Formula & Space group & Method & Result \\
\hline
I3 Li2 Rb1 & Cmcm, #63 & ML-r2SCAN and r2SCAN+rVV10 & electronic permittivity 3.15 \\
As1 Ga1 O4 & I41/a, #88 & ML-r²SCAN & electronic permittivity by r2SCAN 3.61 \\
Gd1 O4 Sb1 & C2/c, #15 & ML-HSE06 & electronic permittivity 3.94 \\
Cr1 Na3 S6 Ti2 & C2/m, #12 & ML-r²SCAN & electronic permittivity by r2SCAN 7.81 \\
Ca1 O7 Ti2 Zn2 & Imm2, #44 & ML-r²SCAN & electronic permittivity 4.67 \\
Cl1 H1 O1 Sr1 & C2/m, #12 & ML-r²SCAN & electronic permittivity 2.64 \\
Al1 Bi1 Te1 & Pnma, #62 & ML-r2SCAN and r2SCAN+rVV10 & electronic permittivity 11.1 \\
O7 Pb2 Sm2 & Fd-3m, #227 & ML-r²SCAN & electronic permittivity by r2SCAN 5.14 \\
O2 Rb2 S3 Te4 & P61, #169 & ML-HSE06 & electronic permittivity 5.18 \\
Bi2MnTa2O8 & C2/c & ML-r2SCAN+U and HSE06 & electronic permittivity 5.35 \\
Nb2Fe4Co2As2P2O19 & P-1 & ML-HSE06 & electronic permittivity 3.78 \\
AgVO(SbO4) & C2/c & ML-HSE06 & electronic permittivity 4.63 \\
Lu3 O6 Rh1 & P21/c, #14 & ML-r²SCAN & electronic permittivity by r2SCAN 5.21 \\
Cs2PtF6 & P1 & ML-HSE06 & electronic permittivity 2.27 \\
Ac2 O3 & P-3, #147 & ML-HSE06 & electronic permittivity 3.80 \\
Cd4 Ge1 Mn1 Se2 Te10 & Pna21, #33 & ML-r²SCAN & electronic permittivity by r2SCAN 9.9 \\